A fitted model's guesses for known or invented materials (not simulated directly)

ML-r2SCAN meta-GGA gives the zirconium technetium silicide ZrTc2Si2 (I4/mmm) an elastic constant (C12) of 205 GPa.
ML-r2SCAN+rVV10 gives SrTiN2(001) covered by CuGaSe2(110) a shortest distance across of 1.9 Å.